Surrogate-model predictions

ML-estimated HSE06 gives interstitial Ca carrying total charge +2 in bulk 2H-MoS2 a migration enthalpy of 1.35 eV.